- amorphous Na37Fe32Zr27B4 oxide: ML-r²SCAN (remark: a learned potential made the glass) static dielectric constant 13
- Sb (space group R3̄m), isolated Ga impurity: ML-r2SCAN+rVV10 heat of solution from its element 0.2 eV
- GeInF₅ (space group Immm): ML-HSE06 estimated band gap 4.1 eV
- ZnIrC₂ (space group P1̄): ML-r2SCAN+rVV10, from the Fermi surface mean plasma frequency 3.3 eV